P solute in Cu at 650 K by ML-r2SCAN => free energy change per solute atom on segregation from the bulk to grain boundaries -0.85 eV
amorphous SiO2/HfO2 with an oxide layer of 50% B and 50% Sm, at 3.6×10¹⁴ cations/cm² by ML-r2SCAN (remark: a learned potential made the glass; this method failed a lab check; the HfO2 is largely crystalline) => change in threshold voltage -0.336 V
P2O5 (space group P212121), N_{P} by ML-r²SCAN with HSE06 band edges (remark: further charges may be stable) => (0/-) defect level above the top of the valence band 3.73 eV
Zn3CdCu8S12 (space group Cc) by ML-optB86b-vdW => predicted band gap 0.00 eV
Ni2AuAl (110) surface (space group P4/mmm) by ML-r2SCAN => vacuum work function 4.61 eV
orthorhombic GeAsSe (001) deposited on cubic Si (100), coincidence cell 4 by ML-r²SCAN+rVV10 (remark: this method failed a lab check) => interfacial work of separation 0.92 J/m²
ReGaSi (space group P4/nmm), Te_{Si} by ML-DD-RSH-CAM (remark: further charges may be stable) => (+/0) defect level above the top of the valence band 0.76 eV
NaSnF3 (space group Cm) by ML-r²SCAN+rVV10 => electron effective mass 0.96 m₀